Surrogate-model predictions for materials that may not exist (not simulated directly):

ML-r2SCAN run on Co(F) alloy at 750 K finished: free energy of segregation to grain boundaries = -1.26 eV